# Values estimated by a neural network

Formula	Symmetry	System	Theory	Result
ErRu3O9 (10-12) surface	P-3m1, no. 164	-	ML-RPBE	RPBE adsorption energy of O 2.02 eV
Mg2CrPd9	P4/mmm	(001) surface	ML-RPBE	RPBE adsorption energy of C 2.07 eV
Co6CuGa5 (001) surface	Immm, no. 71	-	ML-r2SCAN	adsorption energy of CO calculated with the r²SCAN functional -2.12 eV
Hf5ZrS6	P-3m1	(11-21) surface	an ML model of the study of adsorption in HSE06+D4 (starting from r2SCAN's structures)	HSE06-D4 E_ad of N -2.02 eV